Estimates, from a fitted model

For each compound: ML-estimated highest optical phonon frequency [cm⁻¹]; ML-estimated bulk modulus K [GPa]; ML-estimated Debye temperature [kelvin]; ML-estimated volume per atom [Å³]; ML-estimated shear modulus G [gigapascals]
YOBr = 530, 43, 261, 20, 27.1
HfTi3O8 = 830, 180, 567, 10.8, 85
Sr3Cu2Cl2S4 (space group I4/mmm, tetragonal) = 340, 50, 274, 22, 25.1
Ag8S2C16N2Cl2 = 2100, 31, 197, 16.1, 10.5
YGeS = 290, 90, 351, 21, 49.5
Al3In4Sb7 (aluminum indium antimonide) = 320, 52, 237, 32, 25.6
Pr-Bi compound PrBi5 = 110, 46, 124, 32, 15.0
FeAs1.8Se0.2 = 350, 120, 460, 15.6, 97
Li5Ge2HN4 = 1400, 65, 583, 10.2, 52
LiAlS2 (lithium aluminum sulfide) = 470, 50, 420, 19.7, 23.4
SrLa5.85Nd0.15OsI12 = 200, 19, 125, 42, 9.0
TbRuO3 (space group P63cm) = 640, 190, 416, 11.8, 70
CaLiCO3F = 1600, 62, 474, 12.1, 28.3
Eu2ZnMoO6 (europium zinc molybdenum oxide) = 710, 160, 393, 12.4, 58
RbMnC2 (rubidium manganese carbide) = 1600, 42, 276, 19.7, 23.2
CoH6C6S2N4 = 3200, 13, 262, 12.4, 7.6